Surrogate-model predictions

Fm-3m DyH2(111) on P6/mmm YB2(10-11) / estimated r2SCAN+rVV10 / work of separation per unit area 1.77 J/m²
body-centered tetragonal In(001) covered by cubic LaNi2(100) / estimated r2SCAN+rVV10 / work of separation per unit area 2.37 J/m²
cubic La2Hf2O7(110) covered by monoclinic InTaO4(110) / estimated r2SCAN+rVV10 / work of separation per unit area 1.56 J/m²
fcc Ag(111) covered by cubic Sc3InN(111) / estimated r2SCAN+rVV10 / work of separation per unit area 2.43 J/m²
monoclinic Cu2GeS3(010) covered by cubic InP(110) / estimated r2SCAN+rVV10 / work of separation per unit area 0.74 J/m²
Pnma BaCu2S2(100) on P-3m1 MgI2(0001) / estimated r2SCAN+rVV10 / work of separation per unit area 0.36 J/m²
cubic LaPd3(110) covered by body-centered tetragonal In(101) / estimated r2SCAN+rVV10 / work of separation per unit area 2.77 J/m²
orthorhombic SrBi2Ta2O9(100) covered by tetragonal SrMoO4(001) / estimated r2SCAN+rVV10 / work of separation per unit area 1.14 J/m²
hexagonal MgTe(11-20) covered by rhombohedral Ni3C(01-12) / estimated r2SCAN+rVV10 (remark: this method failed a lab check: work of separation) / work of separation per unit area 1.64 J/m²
Fm-3m Fe3Al(110) on I-42d CuGaSe2(101) / estimated r2SCAN+rVV10 (remark: this method failed a lab check: work of separation) / work of separation per unit area 1.81 J/m²
I4/mmm In(101) on R-3m NaInS2(10-11) / estimated r2SCAN+rVV10 (remark: this method failed a lab check: work of separation) / work of separation per unit area 0.44 J/m²
hexagonal BN(0001) covered by tetragonal NbP(103) / estimated r2SCAN+rVV10 (remark: this method failed a lab check: work of separation) / work of separation per unit area 0.34 J/m²
tetragonal Bi2O2Se(112) covered by hexagonal Ru(0001) / estimated r2SCAN+rVV10 (remark: this method failed a lab check: work of separation) / work of separation per unit area 1.68 J/m²
Cmcm SrSn(010) on P42/mnm MnO2(101) / estimated r2SCAN+rVV10 (remark: this method failed a lab check: work of separation) / work of separation per unit area 2.04 J/m²
antiperovskite K3OI(110) covered by tetragonal Sn(101) / estimated r2SCAN+rVV10 (remark: this method failed a lab check: work of separation) / work of separation per unit area 0.35 J/m²
perovskite KMgH3(100) covered by monoclinic Sr2Ru3O10(10-1) / estimated r2SCAN+rVV10 (remark: this method failed a lab check: work of separation) / work of separation per unit area 1.44 J/m²
hexagonal NbSi2(0001) covered by NaTl-type LiGa(111) / estimated r2SCAN+rVV10 / work of separation per unit area 1.47 J/m²
rhombohedral NaLuS2(10-14) covered by rock-salt LiF(100) / estimated r2SCAN+rVV10 / work of separation per unit area 0.47 J/m²